CoPt2 [Cmcm] by ML-r²SCAN => elastic stiffness C12 193 GPa